Crystal	Space group	Functional	Elastic constant (C12) [GPa]
Hf4SeS5	C2/m	ML-r2SCAN	33
Ge2AsS3	Imm2	ML-r2SCAN	10
CoZnF4	I41md	ML-r2SCAN+U	37
HfRh4In3	P4/mmm	ML-r2SCAN	120
Y2MgSi2	P4/mbm	ML-r2SCAN	45
Fe3Si6N11	P4bm	ML-r2SCAN	134
Li9MnFe6P8O32	Pm	ML-r2SCAN+U	60
CoFeZn2Tb2Si2	Cmcm	ML-r2SCAN	56
Ni3CoMo3	P6/mmm	ML-r2SCAN	178
Ag3Ti2Pt3	Pmmm	ML-r2SCAN	138
Zn3Ca2Ge	Fd-3m	ML-r2SCAN	31
Ni3La4P8	I-42m	ML-r2SCAN+rVV10	61
W2Rh3Pd6Sc9	P3	ML-r2SCAN	111
Fe6ZnNb5Mn4B4	P4/m	ML-r2SCAN	95
ScLa2P3	P-3m1	ML-r2SCAN	45
CaNdNiTaO6	P21	ML-r2SCAN+U+rVV10	123
PtAgAsSe2	Cmc21	ML-r2SCAN	61
AlPt4Y	P6/mmm	ML-r2SCAN	133
MnSc2Hf9Si17	P4/mbm	ML-r2SCAN	87
ZrYF7	Im-3m	ML-r2SCAN	25
RuCoSc2	P4/mmm	ML-r2SCAN	63
Sr4Te2C	I4/mmm	ML-r2SCAN+rVV10	18
NiBa2Ge2	Cmmm	ML-r2SCAN	24
BiNbO4	C2/c	ML-r2SCAN	72